Predictions of a model fitted to DFT for known or invented materials (not simulated directly).

## orthorhombic intermetallic Ti5Ru6Zn (No. 71)
ML-r2SCAN results
lowest-energy plasmon: 12 eV

## tetragonal BaPd2GeSb (No. 129)
ML-r2SCAN results
lowest-energy plasmon: 12 eV

## Ca2NiCu3Ga2 (P3m1)
ML-r2SCAN results
lowest-energy plasmon: 12 eV

## Ni7AlP (C2/c)
ML-r2SCAN results
lowest-energy plasmon: 19 eV